Predictions of a model fitted to DFT for possibly hypothetical materials (not calculations):

We ran ML-r2SCAN+U on triclinic La₂Cu₃Mo₄O₁₅ (P1̄) and found that its mean electron mass is 2.6 electron masses.